Rough figures, taken from calculations and perturbed at random

monoclinic HfO2 (P21/c), lanthanum in place of one hafnium atom paired with an extra, interstitial lithium atom by approximate HSE06 (remark: some electrons of La_Hf–Li_i(-1) may be the host's own; some electrons of La_Hf–Li_i(-2) may be the host's own) -> ε(-1/-2) − E_V 5.48 eV
α-Al2O3, F on O's site next to Hf on Al's site by approximate HSE06 -> transition level above valence band (-1/-2) 6.64 eV
wurtzite GaN, nearest-neighbor pair of a Si_Ga substitution and Li on the Ga site by approximate HSE06 -> binding energy at E_F = the conduction band's bottom 1.17 eV